Properties predicted by machine learning

- RuAs<sub>2</sub>(101)/CrN(100) heterojunction: ML-r²SCAN+rVV10 with HSE06 band edges valence band step from CrN to RuAs<sub>2</sub> 0.59 eV
- Ni<sub>5</sub>Cu (Cmmm), single Ni ↔ Cu site swap, charge: 0: ML-DFT (r2SCAN) formation energy of a close antisite pair -0.07 eV
- Bi3Nb on amorphous HfO2: ML-DFT (r2SCAN) (remark: a learned potential made the glass; this method failed a lab check) effective workfunction Φ<sub>eff</sub> 4.35 eV
- Ru (Fm-3m), In in dilute solid solution: ML-DFT (r2SCAN) solution energy relative to the elemental solute 0.81 eV
- CsHg2I5 (P21/m): ML-r²SCAN+rVV10 (remark: without LO-TO splitting) highest Γ-point phonon frequency 182 cm^-1
- Li<sub>2</sub>GeS<sub>3</sub> (Cmc2<sub>1</sub>), Li<sub>i</sub>, in the growth that favours it most: ML-r²SCAN with HSE06 band edges (remark: further charges may be stable) defect formation energy at mid-gap 0.45 eV
- junction between Hg<sub>0.3125</sub>Zn<sub>0.5</sub>Mg<sub>0.1875</sub>Se and InSb on InP(110): ML-HSE06 with spin–orbit coupling (remark: this method failed a lab check) conduction band step from Hg<sub>0.3125</sub>Zn<sub>0.5</sub>Mg<sub>0.1875</sub>Se to InSb 0.25 eV
- Al<sub>6</sub>B<sub>3</sub>Ir<sub>12</sub>Pt<sub>6</sub>Rh<sub>10</sub> (C2/m): ML-DFT (r2SCAN) plasma energy ħω_p 3.46 eV